All results below come from a machine-learned surrogate that estimates what the named method would give; none is a calculation or measurement. Some random noise has been added.

When Au(001)/Sc$_{2}$O$_{3}$(110) (bixbyite structure) with magnesium at a dose of 1.0e15 cm^-2 between film and substrate (remark: not checked against measurements) is treated with surrogate r2SCAN, the film-substrate work of separation (including relaxation, with the impurity remaining on the surface where it is more stable) is about 1.6 J/m^2.
Question: For Nb(110)/ZrO$_{2}$(100) (polar orthorhombic hafnia structure) with 0.60 ML of fluorine between film and substrate (remark: this method failed a lab check: a work of adhesion's change between two substrates), what is the work of separation in surrogate r2SCAN+rVV10? Answer: 1.8 J/m^2.
Result for the Rh(001)/Ga$_{2}$O$_{3}$(11$\bar{2}$0) (corundum structure) interface after the addition of boron at a dose of 6.5e14 cm^-2 (remark: not checked against measurements), surrogate r2SCAN level, work of separation (relaxed separated slabs minus the joined interface, per unit area, with the impurity on its preferred side): about 1.3 J/m^2.
System: a single tantalum interstitial located at the SiGe(110)/LaSi$_{2}$ boundary (remark: an idealized interface); functional: surrogate r2SCAN; segregation energy (minimum dopant energy over interface sites minus its energy within the semiconductor): -2.23 eV.
[surrogate HSE06] The interstitial trapping energy for one carbon atom in an interstitial position bound to the vacancy-centred AlV cluster in α-Ge (remark: all defects neutral) is 4.9 eV.
For a system consisting of an interface between TaC and SiGe(110) containing substitutional zinc on the Si site (remark: an idealized interface), the surrogate r2SCAN segregation energy is -0.44 eV.
According to surrogate HSE06, the binding energy (positive if they attract) (between neutral defects) for an As–S defect pair (As_Be–Sᵢ) in bromellite (beryllium monoxide) equals 5.4 eV.
Surrogate HSE06 puts the Eb (energy cost of separating the pair) for neutral defects for interstitial Cr next to interstitial Mo in 2H-MoS2 (P63/mmc) at 1.4 eV.
For a system consisting of tin at a site normally held by Si at the junction of ZrO$_{1.71}$N$_{0.19}$ and SiGe$_{3}$(001) (remark: an idealized interface; a learned potential made the glass), the surrogate r2SCAN dopant segregation energy is -0.1 eV.
Based on surrogate HSE06, the binding energy (neutral pair from neutral constituents, positive means attraction) for P_Sn–Wᵢ in α-SnO (P4/nmm) is estimated at 0.3 eV.
With exchange and correlation described by surrogate HSE06, the binding energy (positive if they attract) (between neutral defects) for the complex formed by lithium incorporated on the silicon sublattice and a germanium vacancy in zinc-blende Si0.5Ge0.5 (alloy with ordered site occupancy) is 2.09 eV.
At the surrogate r2SCAN level, the relaxed separation work (lower of the values for leaving the impurity on the film or on the substrate) for the Ru(0001)/LaAlO$_{3}$(10$\bar{1}$0) (rhombohedral perovskite structure) interface with carbon at 5.0 atoms per nm² (remark: not checked against measurements) is 0.9 J/m^2.
What does surrogate HSE06 give for the binding energy of the complex for neutral defects (> 0 is attractive) of a pair made of an antimony-on-oxygen substitution and a hafnium-on-yttrium substitution in cubic Y2O3? about 2.85 eV.
The surrogate HSE06 result for the binding energy (positive if they attract) (between neutral defects) of Cr on W's site next to interstitial Hf in 2H-WS2 (P63/mmc) is 1.3 eV.
For the neutral-pair binding energy (positive when the pair is more stable than its separate neutral parts) of silicon occupying one Se site directly beside antimony occupying one Mo site in single-layer MoSe$_{2}$, surrogate HSE06 yields about 1.1 eV.
